{"compound": "Ta₃LaO₉ (112̄3)", "space_group": "P3̄1m, No. 162", "method": "ML-DFT-r2SCAN", "valence band maximum below the vacuum level [eV]": 7.03}
{"compound": "glassy Bi₀.₉₄Ti₀.₀₆O₁.₅₃", "method": "ML-r²SCAN with HSE06's shift", "remark": "a learned potential made the glass; this method failed a lab check", "predicted Eg (Tauc) [eV]": 3.01}
{"compound": "Pd₆RuCa", "space_group": "P4/mmm, No. 123", "method": "ML-DFT-r2SCAN", "formation energy per atom [eV atom⁻¹]": -0.17}
{"compound": "Sb₂Ge₃O₆", "space_group": "P2₁, No. 4", "method": "ML-r²SCAN+D4", "formation energy per atom [eV atom⁻¹]": -1.40}
{"compound": "In₃Zr/a-ZrO₂ stack, with 4.5 O/nm² at the interface", "method": "ML-DFT-r2SCAN", "remark": "a learned potential made the glass; this method failed a lab check", "EWF [eV]": 4.07}
{"compound": "Fe₃Sr₂BO₈", "space_group": "P2₁, No. 4", "method": "ML-DFT-r2SCAN", "modulus of rigidity [GPa]": 33.4}
{"compound": "amorphous SiO₂/HfO₂ gate stack with 50% Ag–50% W oxide dipole layer", "method": "ML-DFT-r2SCAN", "remark": "a learned potential made the glass; this method failed a lab check; the HfO2 is largely crystalline", "threshold-voltage change (ΔVTH) [V]": -0.679}
{"compound": "ZnRbO (104)", "space_group": "I4/mmm, No. 139", "system": "from the bulk band edges", "method": "ML-DFT-r2SCAN", "valence band maximum below the vacuum level [eV]": 2.93}
{"compound": "fcc Al(100)/tetragonal InGaP₂(100) [zincblende (110)] interface", "method": "ML-r²SCAN+rVV10 with HSE06 band edges", "remark": "this method failed a lab check", "Schottky barrier Φn [eV]": 0.77}
{"compound": "glassy silicon calcium oxynitride (Ca/(Si+Ca) = 0.06, N/(N+O) = 0.18)", "method": "ML-r²SCAN with HSE06's shift", "remark": "a learned potential made the glass; this method failed a lab check", "predicted Eg (Tauc) [eV]": 5.88}
{"compound": "Gd₄Ge₃Pd₂C", "space_group": "I4̄3d, No. 220", "method": "ML-DFT-HSE06", "predicted energy band gap [eV]": 0.00}
{"compound": "ScNi3Au4F24", "space_group": "C2", "method": "ML-DFT-HSE06", "ion-clamped dielectric constant": 3.28}